## DyAlSb2 (space group P-4m2), (001) surface, from the bulk band edges
ML-r2SCAN results
remark: 4f levels left out
ionization energy: 4.95 eV

## rhombohedral MgNi2O3 (space group R3m), (11-20) facet, from the bulk band edges
ML-r2SCAN+U results
ionization energy: 5.37 eV

## monoclinic C8H10N2O2 (space group P2_1), (20-1) facet, from the bulk band edges
ML-r2SCAN results
ionization energy: 5.83 eV

## orthorhombic Sn2ClF3 (space group Cmcm), (172) facet, from the bulk band edges
ML-r2SCAN results
ionization energy: 6.15 eV

## monoclinic osmium tetraphosphide (space group P2_1/c), (100) facet, from the bulk band edges
ML-r2SCAN results
ionization energy: 5.28 eV

## K3MgBiCN2 (space group P3m1), (0001) surface, from the bulk band edges
ML-r2SCAN+rVV10 results
ionization energy: 2.29 eV

## monoclinic niobium(V) oxynitride (space group C2/m), (100) facet, from the bulk band edges
ML-r2SCAN results
ionization energy: 7.15 eV

## α-tetraphosphorus pentasulfide, (100) facet, from the bulk band edges
ML-HSE06 results
ionization energy: 6.56 eV

## hexagonal AlCoAg2F7 (space group P6_3/m), (21-30) facet, from the bulk band edges
ML-r2SCAN results
ionization energy: 6.25 eV

## orthorhombic AgHgPO4 (space group Pbca), (110) facet, from the bulk band edges
ML-r2SCAN results
ionization energy: 6.56 eV

## RaSr2GaO4F (space group I4/mcm), (112) surface, from the bulk band edges
ML-r2SCAN results
ionization energy: 3.98 eV

## monoclinic CaLa2HfO6 (space group P2_1/c), (21-1) facet, from the bulk band edges
ML-r2SCAN results
ionization energy: 5.93 eV

## rhombohedral aluminum trifluoride (space group R-3c), (10-10) facet, from the bulk band edges
ML-HSE06 results
ionization energy: 12.06 eV

## LiAlSiBiAsRu (space group P21), (100) surface, from the bulk band edges
ML-r2SCAN results
ionization energy: 4.18 eV

## orthorhombic KBaPS4 (space group Pnma), (100) facet, from the bulk band edges
ML-r2SCAN+rVV10 results
ionization energy: 4.87 eV

## Ba4OS3 (space group Pmm2), (001) surface, from the bulk band edges
ML-HSE06 results
ionization energy: 4.37 eV

## orthorhombic ZnOF (space group Pmmn), (001) facet, from the bulk band edges
ML-HSE06 results
ionization energy: 7.88 eV

## monoclinic niobium dioxide fluoride (space group C2/c), (100) facet, from the bulk band edges
ML-r2SCAN results
ionization energy: 8.95 eV

## Mg4As2Te (space group Cmcm), (221) surface, from the bulk band edges
ML-HSE06 results
ionization energy: 4.80 eV

## tetragonal cadmium tin diphosphide (space group I-42d), (103) facet, from the bulk band edges
ML-HSE06 results
ionization energy: 5.45 eV

## monoclinic CaB8O11(OH)4 (space group P2_1), (102) facet, from the bulk band edges
ML-HSE06 results
ionization energy: 8.58 eV

## tetragonal platinum monosulfide (space group P4_2/mmc), (100) facet, from the bulk band edges
ML-HSE06 results
ionization energy: 6.27 eV

## CdSrS2 (space group I-42d), (102) surface, from the bulk band edges
ML-r2SCAN results
ionization energy: 5.31 eV

## tetragonal potassium tetrabromopalladate (space group P4/mmm), (111) facet, from the bulk band edges
ML-r2SCAN+rVV10 results
ionization energy: 6.24 eV